Rough figures, taken from calculations and perturbed at random.

For a system consisting of the indium phosphide/In0.6875Al0.3125As0.5625P0.4375 heterojunction, strained to InP (110), the approximate HSE06 + SOC valence band offset of the first layer with respect to the second layer is -0.19 eV.
With exchange and correlation described by approximate r²SCAN, the substitutional impurity energy on the silicon site in the bulk region of Si0.75Ge0.25, referenced to the principal interface site for the Si/Si0.75Ge0.25(001) heterostructure with Be replacing an interfacial Ge or Si atom (1.66 × 10¹⁴ atoms per square centimeter) (remark: the alloy is an ordered stand-in) is 0.0 eV.
This section concerns Hf on Zr's site next to a vacancy of O in monoclinic ZrO2 (P21/c), whose (1+/2+) double donor level above the valence band in approximate r²SCAN is about 2.84 eV.
For the E_rel (lowest found at r = 4.01 Å, q = 0, zero at the nearest pair) of As on Ge's site next to In on Ge's site in diamond-cubic Ge (Fd-3m), approximate r²SCAN yields about 0.3 eV.
Entry for AlAs0.9375Sb0.0625/Al0.5625Ga0.4375As on GaAs(001): approximate HSE06 + SOC conduction band offset of the second layer with respect to the first layer = 0.40 eV.
The approximate r²SCAN prediction for the E_rel (lowest found at r = 4.52 Å, q = +1, zero at the nearest pair) of a defect pair of a Sb substitutional and a Sn substitutional in diamond cubic Si is 0.0 eV.
Result for boron incorporated on aluminum, gallium or indium sites at the interface between In0.5Al0.5As and the In0.5Ga0.5As(001) substrate (1.44 × 10¹⁴ atoms per square centimeter), approximate HSE level, change in the band discontinuities ΔE_v and ΔE_c (In0.5Al0.5As minus In0.5Ga0.5As): 0.00 eV.
Entry for a defect pair of substitutional Sr on the Zr site and a missing O atom in monoclinic ZrO2 (P2_1/c, no. 14): approximate HSE (2-/1-) double acceptor level above the valence band = 4.9 eV.
Based on approximate r²SCAN, the impurity energy at the interface relative to the Si interior for Si0.75Ge0.25 on (110) Si with Pb substitution for either Ge or Si at the interface (0.6 × 10¹⁴ atoms per square centimeter) (remark: the alloy is an ordered stand-in) is estimated at about 0.0 eV.
With approximate r²SCAN+rVV10 with HSE06 band edges, the valence band offset of the bottom layer with respect to the top layer for a MgAl2Se4/hafnium nitride iodide van der Waals heterostructure (remark: this method failed a lab check: barrier for holes) is about 0.4 eV.
Property: E_rel (lowest found at r = 4.5 Å, q = 0, zero at the nearest pair); system: Sn on Ga's site next to Zn on Ga's site in wurtzite GaN (P63mc); approximate r²SCAN value: 0.1 eV.
For the conduction band offset of the film with respect to the substrate of I-42m Cu2HgSiTe4(001) on Fd-3m ZnRh2O4(100), approximate r²SCAN+rVV10 with HSE06 band edges yields about -1.20 eV.
Question: For a defect pair of substitutional Ba on the Hf site and substitutional Si on the Hf site in monoclinic HfO2 (remark: the host may rearrange around Ba_Hf–Si_Hf(+1); a lower state of Ba_Hf–Si_Hf(+1) may be missing; the host may rearrange around Ba_Hf–Si_Hf(0)), what is the donor ionization energy (0/1+) in approximate HSE? Answer: 4.8 eV.
